These calculated values have been blurred a little, so none is exact.

Applied to the gallium-phosphorus pair (Ga(Ge)–P(Ge)) in germanium, approximate HSE06 gives the binding energy (positive means attraction) for neutral pair from neutral constituents as 1.3 eV.
Method: approximate HSE06; property: E(solute at interface) − E(solute in bulk In0.25Ga0.75As); structure: Mn in place of Ga or In at the interface of In0.25Ga0.75As on GaAs(001) (1.56×10¹⁴ per cm²); value: about 0.03 eV.
The predicted electron injection barrier for a Ni(001) coating on BaO(110), using approximate r2SCAN+rVV10 with HSE06 band edges, is 0.51 eV.
Density functional theory with approximate PBE0 puts the ε(-1/-3) − Ev for interstitial H next to interstitial O in monoclinic ZrO2 (P21/c) at 5.45 eV.
The diffusional activation energy for vacancy-mediated vanadium diffusion on the cobalt sublattice in hcp cobalt metal, according to approximate r2SCAN, is 2.6 eV.
For reference, the approximate HSE06 energy barrier for three-dimensional migration for Au migration by the interstitial mechanism in BAs (F-43m, zinc-blende, charge +1) is about 0.4 eV.
Using approximate r2SCAN (Ansatz, unrelaxed), we find that the electron barrier height shift for Sn for Si in the film (site 4, with 7 Ti and 3 Si as neighbours) at a contact of amorphous Ti0.50Si0.50 on Si, sample 3 is about 0.1 eV.
The approximate HSE06 result for the metastable ε(-1/-2) − Ev of the germanium-germanium pair (Ge(Si)–Ge(Si)) in quartz (silicon(IV) oxide) (P3_221) (remark: Ge_Si–Ge_Si(-2) has rearranged away from the named sites; some electrons of Ge_Si–Ge_Si(-2) may be the host's own; the host may rearrange around Ge_Si–Ge_Si(-2)) is about 7.16 eV.
Density functional theory with approximate r2SCAN puts the change in ΔEv and ΔEc (GaP − Si) for Ge substituting for Si at the interface between GaP and the Si(001) substrate (0.84×10¹⁴ per cm²) at about -0.02 eV.
For reference, the approximate HSE06 Ec − ε(-3/-4) for the zinc-vacancy pair (Zn(Ga)–Vac(In)) in indium gallium zinc oxide (P2/m, an ordered alloy) (remark: Zn_Ga–v_In(-4) can rearrange into a lower defect; Zn_Ga–v_In(-4) may not be converged; Zn_Ga–v_In can rearrange into a lower defect) is 0.7 eV.
In the approximate r2SCAN (VASP, relaxed) description of a substitutional indium impurity at the amorphous-Ti0.50Si0.50-on-Si contact (sample 9, atomic plane 1, Si site 2, first shell of 5 Ti and 2 Si), the electron barrier height shift is -0.01 eV.
The peak energy of the highest guest-atom jump obtained with approximate HSE06 for migration of the Cl(O)–Vac(O) pair in θ-aluminum(III) oxide (charge state +1) (remark: At the highest saddle the closed shell isn't the lowest electronic state) is about 3.76 eV.
For the aluminum-carbon pair (Al(Zr)–C(O)) in monoclinic zirconium(IV) oxide, the metastable Ec − ε(0/-1) at the approximate HSE06 level of theory is 1.21 eV.
Here the electron injection barrier for NiSi2 on Si(001), with segregated Y (remark: this method failed its lab check) is given by approximate r2SCAN with HSE06 band edges as 0.26 eV.
For I4/mcm KN3(001) on top of P-4m2 InGaAs2(100) [zincblende (110)], approximate r2SCAN+rVV10 with HSE06 band edges gives the Ev(KN3) - Ev(InGaAs2) as -2.8 eV.
Approximate r2SCAN predicts the ε(+2/+1) − Ev for the nitrogen-nitrogen pair (N(O)–N(O)) in monoclinic hafnium(IV) oxide (P2_1/c) to be about 1.82 eV.
Approximate r2SCAN puts the energy barrier for three-dimensional migration for migration of the Ca(B)–Vac(B) pair in zinc-blende boron monoarsenide (charge state -4) (remark: The guest and the vacancy have formal charges of one sign, so they may repel, and be kept together only by the definition; The r2SCAN search in 216 sites also met a path whose top is at only about 3.2 eV) at about 3.9 eV.
The approximate r2SCAN value of the ε(+1/0) − Ev for Al on Si's site next to C on Si's site in β-Si3N4 (P63/m) (remark: the host may rearrange around Al_Si–C_Si(+1)) is -0.60 eV.
